Task: estimate the ML-r2SCAN result for YCa3Pd8Tl4 in Amm2.
Answer: plasma frequency 3.77 eV

Task: estimate the ML model of the bands' velocities (r2SCAN, with PBEsol's spin-orbit correction) result for HfRuRhGe in I-4m2.
Answer: plasma energy in r2SCAN 4.51 eV

Q: What does ML-r2SCAN+rVV10 give for Gd8Zr8Si7Te18O7 in P-4m2, no. 115?
A: The plasma frequency is 2.36 eV.

Task: estimate the ML-r2SCAN result for YTiAl4 in F-43m, no. 216.
Answer: plasma frequency 2.50 eV

Task: estimate the ML-r2SCAN result for Nd3Ga in Pm-3m, no. 221.
Answer: plasma frequency 3.98 eV

Task: estimate the ML-r2SCAN, from the Fermi surface result for HfPd2 in P63/mmc.
Answer: mean plasma frequency 3.76 eV

Q: What does ML-r2SCAN give for Sr8Mg2Ga in C2/m, no. 12?
A: The plasma frequency is 1.82 eV.

Task: estimate the ML-r2SCAN result for WTi5Si4 in P4/mmm, no. 123.
Answer: plasma frequency 3.54 eV

Q: What does ML-r2SCAN give for Mg12Zn3Sn in P4/mmm?
A: The plasma frequency is 6.81 eV.

Task: estimate the ML-r2SCAN result for FeNi4 in I4/m.
Answer: plasma frequency 6.24 eV

Task: estimate the ML-r2SCAN result for Sc3Ta2WC6 in P-1, no. 2.
Answer: plasma frequency 3.96 eV

Task: estimate the ML-r2SCAN result for Ba5La5Zn8In2 in Pmn21.
Answer: plasma frequency 1.59 eV